ML estimates.

| crystal | space group | functional | ε″ (interband, 0.5 eV) |
|---|---|---|---|
| YTaCu | #69 | ML-DFT-r2SCAN | 73 |
| Ba₇CrNi₇Ge₇W₂ | #107 | ML-DFT-r2SCAN | 27.5 |
| Zr4MnPd3 | I4/mmm | ML-DFT-r2SCAN | 89 |
| AuAl₂Te | #36 | ML-r2SCAN+rVV10 | 10.1 |
| Sc₂Pt₁₅Au₂ | #166 | ML-DFT-r2SCAN | 140 |
| MgZrTiAg | P-3m1 | ML-DFT-r2SCAN | 61 |
| Mg₄V₆Cu₅Pd₅ | #123 | ML-DFT-r2SCAN | 80 |
| Mg₃Ir₄In | #123 | ML-DFT-r2SCAN | 40.9 |
| Ba₄Co₂CuTa | #187 | ML-r2SCAN+rVV10 | 42.5 |
| Sr₂Rh₃CoSn₄ | #115 | ML-DFT-r2SCAN | 75 |
| PtFeRh₄Al₂ | #123 | ML-DFT-r2SCAN | 22.2 |
| La5PtHg2 | Pbam | ML-DFT-r2SCAN | 82 |
| Sr₂Hf₂Zr₃ | #12 | ML-DFT-r2SCAN | 56 |
| Hf₂TiNi₄Si₄ | #71 | ML-DFT-r2SCAN | 49 |
| Y₂B | #164 | ML-r2SCAN+rVV10 | 34.2 |
| Pd₈ZnBi₂ | #12 | ML-DFT-r2SCAN | 84 |
| YTiSn3Al | Cmcm | ML-DFT-r2SCAN | 62 |
| Sc₃Rh₂Ga₉ | #71 | ML-DFT-r2SCAN | 38.4 |
| GdYMg | #63 | ML-DFT-r2SCAN | 50 |
| LaLuAl₄ | #166 | ML-DFT-r2SCAN | 70 |
| BaSr₂PdBO₂N | #129 | ML-r2SCAN+rVV10 | 3.32 |
| Sc₁₀Se₃ | #10 | ML-r2SCAN+rVV10 | 53 |
| MoIrCo | Imm2 | ML-DFT-r2SCAN | 72 |
| GeCuZn | #187 | ML-DFT-r2SCAN | 52 |